Surrogate-model predictions

formula & case & functional & migration barrier [eV] \\
\hline
polar orthorhombic HfO$_2$ & Sr hopping between interstitial positions, charge state +2 & ML-estimated HSE06 & 2.05 \\